## MgHf4Nb3 (space group No. 47)
ML-DFT (r2SCAN) results
estimated band gap: 0.0 eV

## Mg5V3O12F (space group Cccm), O on F's site
ML-hybrid DFT (HSE06) results
remark: further charges may be stable
transition level above valence band (0/-1): 2.7 eV

## Ce(001) on MgF2(101) (rutile structure)
ML-r2SCAN+rVV10 results
remark: this method failed a lab check
work of separation: 0.8 J/m²

## RhVO4 (space group No. 14)
ML-DFT (r2SCAN) results
remark: without LO-TO splitting
highest zone-center phonon: 814 cm-1

## LaLi6As3 (space group No. 166), (01-15) facet, from the bulk band edges
ML-DFT (r2SCAN) results
ionization potential: 3.5 eV

## Sn3In2Hf3Ba4 (space group No. 12)
ML-DFT (r2SCAN) results
formation energy: -0.5 eV/atom

## amorphous Sn54Sc46 oxide
ML-r2SCAN+rVV10 results
remark: a learned potential made the glass
formation energy: -2.6 eV/atom

## RhLiF6 (space group No. 148)
ML-hybrid DFT (HSE06) results
estimated band gap: 1.9 eV

## non-crystalline (B2O3)0.216(GeO2)0.351(SiO2)0.297(P2O5)0.135
ML-r2SCAN+rVV10 results
remark: a learned potential made the glass
density: 2.7 g/cm³

## W12PdEr11O48 (space group No. 6)
ML-r2SCAN+U results
shear modulus: 77 GPa

## non-crystalline Sc15As9Te76
an ML model of a learned potential results
density: 5.4 g/cm³

## HfMn3Ba4O12 (space group No. 2)
ML-hybrid DFT (HSE06) results
electronic permittivity: 4.9

## laurionite-type strontium hydroxide iodide, (100) facet, from the bulk band edges
ML-r2SCAN+rVV10 results
ionization potential: 6.3 eV

## Cs12Ba4MnRe2P12 (space group Cmmm)
ML-r2SCAN+rVV10 results
bulk modulus: 20 GPa

## TiIn3Te2As (space group Pmmm)
ML-r2SCAN+rVV10 results
estimated band gap: 0.0 eV

## HgCd2Lu6Y4Te18 (space group No. 12)
ML-r2SCAN and r2SCAN+rVV10 results
electronic permittivity: 8

## MgSiCu2 (space group No. 59)
ML-DFT (r2SCAN) results
bulk modulus: 105 GPa

## GaAs/In0.125Al0.875As0.9375Sb0.0625 interface (substrate: GaAs(001))
ML-HSE06 with spin–orbit coupling results
remark: this method failed a lab check
electron barrier from the first layer into the second: 0.1 eV

## cubic BaSnO3 (110)/hexagonal MoTe2 (0001) stack
ML-r2SCAN+rVV10 results
remark: this method failed a lab check
work of separation: 0.4 J/m²

## Ru3Zn11Y3Tb3 (space group No. 119)
ML-DFT (r2SCAN) results
resistivity at 300 K: 82 μΩ cm

## BaGe on SiGe(001)
ML-DFT (r2SCAN) results
interface energy: 0.3 J/m²

## C (carbon) (space group No. 194), single aluminum impurity atom
ML-r2SCAN+rVV10 results
heat of solution from its element: 6.0 eV

## InErRa2Se5 (space group No. 36), (100) facet, from the bulk band edges
ML-r2SCAN+rVV10 results
remark: 4f levels left out
ionization potential: 4.9 eV

## Ta13KO33 (space group No. 12)
ML-DFT (r2SCAN) results
electron effective mass: 1.2 m_e